an ML model of a learned potential gives AlSiYOx glass (Al:Si:Y = 66:22:12) a density of 3.1 g/cm³.
an ML model of a learned potential predicts that Si–Se glass (31 at.% Si and 69 at.% Se) has a density of 3.1 g/cm³.
an ML model of a learned potential gives Ga–As–Te–Se glass (14 at.% Ga, 32 at.% As, 21 at.% Te and 33 at.% Se) a density of 4.8 g/cm³.
an ML model of a learned potential predicts that amorphous Ge28Sb7Te38As27 has a density of 5.2 g/cm³.
an ML model of a learned potential predicts that GaYMgSiOx glass (Ga:Y:Mg:Si = 44:28:17:11) has a density of 4.2 g/cm³.
an ML model of a learned potential gives amorphous B70Mg30 oxide a density of 2.5 g/cm³.
an ML model of a learned potential gives amorphous Al45Mg40S15 oxide a density of 2.9 g/cm³.
an ML model of a learned potential gives Si–As–Te–S glass (22 at.% Si, 34 at.% As, 14 at.% Te and 30 at.% S) a density of 3.2 g/cm³.